{"compound": "tetragonal ordered MgGe0.5Si0.5N2", "space_group": "I-42m, #121", "method": "ML-DFT (r2SCAN)", "effective mass of holes [m0]": 1.51}
{"compound": "monoclinic LaPu2O6", "space_group": "Cm, #8", "method": "ML-r²SCAN+U+rVV10", "effective mass of holes [m0]": 5.7}